Surrogate-model predictions

Q: What does ML-predicted HSE06 give for interstitial Cl next to interstitial N in wurtzite ZnO?
A: The binding energy associated with Cl_i(+1) + N_i(0) → Cl_i–N_i(+1) is 0.55 eV.